Formula & Symmetry & Theory & Shear modulus G [GPa] \\
\hline
MgIn2SiP4 & I-42m, #121 & ML-r2SCAN+rVV10 & 35.3 \\
ZnSnPAs & Cc, #9 & ML-r2SCAN+rVV10 & 39.9 \\
LuCd3Sb3O6F6 & I-43m & ML-DFT (r2SCAN) & 29.6 \\
SrRu6Si4 & P-6m2, #187 & ML-DFT (r2SCAN) & 100 \\
La2CoAuC & P4/mmm, #123 & ML-DFT (r2SCAN) & 40.3 \\
Sc4PtAu3 & Pmmm, #47 & ML-DFT (r2SCAN) & 40.6 \\
Li16Fe8CrB7O32 & P1 & ML-r2SCAN+U & 47.6 \\
Yb3TaFe3Bi9 & R3m, #160 & ML-DFT (r2SCAN) & 20.1 \\
K3AuTe & Cmcm & ML-DFT (r2SCAN) & 7.2 \\
Na2CuO2 & C2/m, #12 & ML-DFT (r2SCAN) & 32.8 \\
Pb4Th3TiO12 & Cm, #8 & ML-DFT (r2SCAN) & 37.5 \\
Sr2NiSi3 & Pmma & ML-DFT (r2SCAN) & 44.4 \\
Pt3Pd3Zn & Cmcm, #63 & ML-DFT (r2SCAN) & 58 \\
Zr6PtIn & Pm-3, #200 & ML-DFT (r2SCAN) & 45.7 \\
Co5Te14P2Pt17 & P-31m & ML-DFT (r2SCAN) & 36.2 \\
Al2Si6NiOs3Ru3Rh & R-3m, #166 & ML-DFT (r2SCAN) & 116 \\
Li2FeCoTe4 & I4/mcm, #140 & ML-r2SCAN+rVV10 & 12.4 \\
LaZrSb & I4/mmm, #139 & ML-DFT (r2SCAN) & 36.9 \\
Zr4SiTe5 & C2/m, #12 & ML-r2SCAN+rVV10 & 37.8 \\
MnCoPt6 & P4/mmm, #123 & ML-DFT (r2SCAN) & 92 \\
Cs3NaW2S8 & P-3m1 & ML-DFT (r2SCAN) & 7.5 \\
SrMg2Pd & Cmcm & ML-DFT (r2SCAN) & 19.2 \\
Sr5La4Zr15Sb4O8 & C2/c, #15 & ML-r2SCAN+rVV10 & 52 \\
Sr5NiMoOsO10 & P2_1/c, #14 & ML-hybrid DFT (HSE06) & 63 \\
Ti4InC2 & R-3m & ML-DFT (r2SCAN) & 89 \\
Ho6Nb9Si4Ge8 & R3 & ML-DFT (r2SCAN) & 82 \\
Mg7Sc7Bi2 & P-6m2 & ML-DFT (PBEsol) & 26.1 \\
YCu4Al & P-6m2, #187 & ML-DFT (r2SCAN) & 53 \\
Nd3InO & P-42m, #111 & ML-DFT (r2SCAN) & 34.1 \\
In2GeTe & P-4m2, #115 & ML-r2SCAN+rVV10 & 21.2 \\
Ba8AlN2 & C2/m, #12 & ML-r2SCAN+rVV10 & 4.86 \\
TeMoO4 & P3, #143 & ML-r2SCAN+U & 29.3 \\